Approximate values from a learned model for real and hypothetical materials (not calculations):

We ran ML-r²SCAN on Y12Co10W (Fd-3m) and found that its predicted band-gap energy is 0.0 eV.

We ran ML-r2SCAN+rVV10 on PaCuRbTe<sub>3</sub> (Cmcm, no. 63) and found that its predicted band-gap energy is 0.7 eV.

We ran ML-r2SCAN+rVV10 on a (110)-oriented surface of PtZnKAs<sub>2</sub> (P-1, no. 2) (from the bulk band edges) and found that its ionisation energy is 3.8 eV.

We ran ML-HSE on SnGeB<sub>12</sub>As<sub>2</sub> (I-4m2, no. 119) and found that its predicted band-gap energy is 2.1 eV.

When interstitial H in MoO3 (Ama2) is calculated with ML-r2SCAN+rVV10 with HSE06 band edges (remark: further charges may be stable), the trap level E<sub>t</sub> − E<sub>v</sub> (+/0) is 2.7 eV.

We ran ML-r2SCAN+rVV10 on a-SiO<sub>2</sub>-La<sub>2</sub>O<sub>3</sub>-TiO<sub>2</sub>-ZrO<sub>2</sub> (molar ratio 79.4:5.8:9.5:5.3) (remark: a learned potential made the glass) and found that its density is 3.0 g/cm³.

We ran ML-r2SCAN+rVV10 on a-Al<sub>2</sub>O<sub>3</sub>-ZrO<sub>2</sub>-HfO<sub>2</sub> (molar ratio 31.6:36.8:31.6) (remark: a learned potential made the glass) and found that its density is 5.7 g/cm³.

When In0.3125Al0.0625Ga0.625As0.8125Sb0.1875/In0.9375Al0.0625As0.6875P0.3125 on In0.9375Ga0.0625P(110) is calculated with ML-HSE06 + spin-orbit coupling (remark: this method failed a lab check), the CBO (In<sub>0.9375</sub>Al<sub>0.0625</sub>As<sub>0.6875</sub>P<sub>0.3125</sub> − In<sub>0.3125</sub>Al<sub>0.0625</sub>Ga<sub>0.625</sub>As<sub>0.8125</sub>Sb<sub>0.1875</sub>) is -0.1 eV.